Surrogate-model predictions

Within ML-predicted r²SCAN+rVV10, P6/mmm HfB2(10-11) on Fm-3m Mg2Si(110) (remark: this method failed a lab check: work of separation) is found to have a work of interfacial separation of 2.52 J m⁻².

Within ML-predicted r²SCAN+rVV10, tetragonal Ba₂SnO₄(001) on a rhombohedral RbYS₂(0001) substrate is found to have a work of interfacial separation of 0.21 J m⁻².

cubic Sr₃SnO(100) on a β-TeO₃(01-12) substrate was studied in ML-predicted r²SCAN+rVV10 (remark: this method failed a lab check: work of separation), where its work of interfacial separation equals 5.23 J m⁻².

Al(111) on HfN(110) (rock salt structure) was studied in ML-predicted r²SCAN+rVV10 (remark: this method has passed no lab check, and failed one on pairs that react), where its work of separation (WoS) equals 3.23 J m⁻².

Within ML-predicted r²SCAN+rVV10, orthorhombic ZrPtGe(100) on a monoclinic Hf₂Te(100) substrate is found to have a work of interfacial separation of 2.3 J m⁻².

Within ML-predicted r²SCAN+rVV10, P63/mmc Cd(10-11) on Pm-3m YbHg(100) is found to have a work of interfacial separation of 1.92 J m⁻².

Within ML-predicted r²SCAN+rVV10, tetragonal Sn(101) on a cubic ZnSe(110) substrate (remark: this method failed a lab check: work of separation) is found to have a work of interfacial separation of 0.47 J m⁻².

Within ML-predicted r²SCAN+rVV10, cubic BaNbO₃(100) on a hexagonal PdTe(10-11) substrate is found to have a work of interfacial separation of 1.31 J m⁻².

Within ML-predicted r²SCAN+rVV10, Cmc21 Si2N2O(110) on Fm-3m AgCl(110) is found to have a work of interfacial separation of 1.08 J m⁻².

Within ML-predicted r²SCAN+rVV10, tetragonal CaMoO₄(101) on a trigonal Se(10-10) substrate is found to have a work of interfacial separation of 0.35 J m⁻².

orthorhombic CsS(010) on an orthorhombic Al₄CO₄(110) substrate was studied in ML-predicted r²SCAN+rVV10, where its work of interfacial separation equals 0.83 J m⁻².

cubic PdCu₃(110) on an orthorhombic LiB₃O₅(100) substrate was studied in ML-predicted r²SCAN+rVV10 (remark: this method failed a lab check: work of separation), where its work of interfacial separation equals 0.8 J m⁻².

Within ML-predicted r²SCAN+rVV10, α-Al(110) on a cubic YPd₃(110) substrate is found to have a work of interfacial separation of 4.33 J m⁻².

Within ML-predicted r²SCAN+rVV10, hexagonal Zr(10-10) on a tetragonal CaMoO₄(101) substrate (remark: this method failed a lab check: work of separation) is found to have a work of interfacial separation of 1.95 J m⁻².

Within ML-predicted r²SCAN+rVV10, hexagonal NbSe₂(0001) on a rhombohedral RbNdO₂(0001) substrate (remark: this method failed a lab check: work of separation) is found to have a work of interfacial separation of 0.55 J m⁻².

B2 TiRe(111) on a trigonal Ge₂Sb₂Te₅(0001) substrate was studied in ML-predicted r²SCAN+rVV10 (remark: this method failed a lab check: work of separation), where its work of interfacial separation equals 2.71 J m⁻².

Within ML-predicted r²SCAN+rVV10, tetragonal NbPd₃(001) on a spinel MgIn₂S₄(100) substrate (remark: this method failed a lab check: work of separation) is found to have a work of interfacial separation of 2.34 J m⁻².

hexagonal Zr₅Si₃(10-11) on a L21 Co₂FeAl(110) substrate was studied in ML-predicted r²SCAN+rVV10, where its work of interfacial separation equals 3.35 J m⁻².

hexagonal TaSi₂(0001) on a bcc Nb(100) substrate was studied in ML-predicted r²SCAN+rVV10, where its work of interfacial separation equals 4.4 J m⁻².

Within ML-predicted r²SCAN+rVV10, hexagonal ZrB₂(0001) on an orthorhombic Mo₂C(010) substrate is found to have a work of interfacial separation of 5.31 J m⁻².

Within ML-predicted r²SCAN+rVV10, tetragonal NbP(001) on a rhombohedral GeTe(11-20) substrate (remark: this method failed a lab check: work of separation) is found to have a work of interfacial separation of 2.63 J m⁻².

Within ML-predicted r²SCAN+rVV10, rhombohedral Sr₂NI(0001) on a tetragonal Ba₃In₂O₆(001) substrate is found to have a work of interfacial separation of 0.16 J m⁻².

Within ML-predicted r²SCAN+rVV10, trigonal Ta₂C(0001) on a tetragonal InGaSb₂(100) [zincblende (110)] substrate (remark: this method failed a lab check: work of separation) is found to have a work of interfacial separation of 2.67 J m⁻².

Within ML-predicted r²SCAN+rVV10, C2/m TaSb2(001) on Cmcm Gd3NbO7(010) (remark: this method failed a lab check: work of separation) is found to have a work of interfacial separation of 1.36 J m⁻².